Surrogate-model predictions for known or invented materials (not simulated directly)

Calculations on As59Se41 glass with ML-r²SCAN+rVV10 (remark: a learned potential made the glass) yield an average atomic coordination of 2.6.
Calculations on Co77Na11Si12 glass with ML-r2SCAN meta-GGA (remark: a learned potential made the glass) yield an average atomic coordination of 12.0.
Calculations on Mo67Ta33 glass with ML-r2SCAN meta-GGA (remark: a learned potential made the glass) yield an average atomic coordination of 12.9.
With ML-r²SCAN+rVV10, we obtain for amorphous Se9Ge6Te55S30 (remark: a learned potential made the glass) an average atomic coordination of 2.2.